## amorphous Sb80Al20 oxynitride with 11% N
ML-HSE06 results
remark: a learned potential made the glass
predicted bandgap with tail states: 3.1 eV

## As39Si17Se37Te7 glass
ML-HSE06 results
remark: a learned potential made the glass
predicted Eg excluding tail states: 2.1 eV

## Mg0.54Si0.46O0.808N0.435 glass
ML-HSE06 results
remark: a learned potential made the glass
predicted bandgap with tail states: 4.0 eV

## amorphous Se69Ta31 oxynitride with 22% N
ML-r2SCAN results
remark: a learned potential made the glass
predicted bandgap with tail states: 2.3 eV

## 80.2SiO2-14.4La2O3-5.4Sc2O3 glass (mol%)
ML-r2SCAN results
remark: a learned potential made the glass
predicted bandgap with tail states: 4.5 eV

## Ta0.42Si0.31Y0.27O1.038N0.692 glass
ML-HSE06 results
remark: a learned potential made the glass
predicted bandgap with tail states: 3.5 eV

## Si0.7Al0.3O0.925N0.617 glass
ML-r2SCAN results
remark: a learned potential made the glass
predicted bandgap with tail states: 3.6 eV

## amorphous Se53Mg24Al23 oxide
ML-HSE06 results
remark: a learned potential made the glass
predicted bandgap with tail states: 4.6 eV